Within ML-PBEsol, the (0001) AgB surface in R-3m is found to have an E$_{vac}$ − E$_{F}$ of 4.2 eV.

Within ML-r²SCAN, the (131) Pd$_{5}$PtCu$_{6}$ surface in Cmmm is found to have an E$_{vac}$ − E$_{F}$ of 5.0 eV.

the (010) SrMg$_{3}$Ni surface in Cmcm was studied in ML-r²SCAN, where its E$_{vac}$ − E$_{F}$ equals 2.9 eV.

the (10-12) Mo$_{2}$PbSn surface in P6$_{3}$/mmc was studied in ML-r2SCAN+rVV10, where its E$_{vac}$ − E$_{F}$ equals 4.2 eV.

Within ML-r²SCAN, the (100) surface of La9Fe4Co4IrRh2 in F-43m is found to have an E$_{vac}$ − E$_{F}$ of 2.7 eV.

The (111) surface of Pd3Sn in Pm-3m was studied in ML-r²SCAN, where its E$_{vac}$ − E$_{F}$ equals 4.7 eV.

Within ML-r2SCAN+rVV10, the (103) surface of CaLaP in I4/mmm is found to have an E$_{vac}$ − E$_{F}$ of 2.7 eV.

the (301) Fe$_{4}$Ru surface in I4/m was studied in ML-r²SCAN, where its E$_{vac}$ − E$_{F}$ equals 4.6 eV.

Within ML-r²SCAN, the (11-1) Ba$_{2}$Pt$_{2}$In$_{3}$Sn surface in Cm is found to have an E$_{vac}$ − E$_{F}$ of 2.9 eV.

Within ML-r²SCAN, the (0001) Zr$_{3}$N$_{2}$S surface in P6$_{3}$/mmc is found to have an E$_{vac}$ − E$_{F}$ of 5.0 eV.

the (11-20) RbZr$_{2}$O$_{3}$ surface in P6$_{3}$/mmc was studied in ML-r²SCAN, where its E$_{vac}$ − E$_{F}$ equals 2.4 eV.

the (10-11) Co$_{3}$Pt surface in P6$_{3}$/mmc was studied in ML-r²SCAN, where its E$_{vac}$ − E$_{F}$ equals 4.6 eV.

the (112) Hf$_{2}$Mg$_{2}$Zr$_{4}$AgPd$_{9}$ surface in P4/mmm was studied in ML-r²SCAN, where its E$_{vac}$ − E$_{F}$ equals 4.0 eV.

Within ML-r²SCAN, the (010) Sc$_{3}$GeZn$_{2}$ surface in Cmmm is found to have an E$_{vac}$ − E$_{F}$ of 3.8 eV.

The (31-1) surface of Al5Zn3Cu10Ge2 in C2/m was studied in ML-r²SCAN, where its E$_{vac}$ − E$_{F}$ equals 4.6 eV.

the (0001) Tl$_{2}$Nb$_{3}$HS$_{6}$ surface in P6$_{3}$/mcm was studied in ML-r2SCAN+rVV10, where its E$_{vac}$ − E$_{F}$ equals 3.4 eV.